## ZnTiO3 (R3c), Co incorporated on the Zn sublattice (Co(Zn)), under the most favorable growth conditions for the defect
ML-r2SCAN with HSE06 band edges results
remark: further charges may be stable
defect formation energy at mid-gap: -0.02 eV

## SnO2 (100)–K (110) interface
ML-r2SCAN+rVV10 results
remark: this method failed a lab check
W_sep: 1.31 J/m²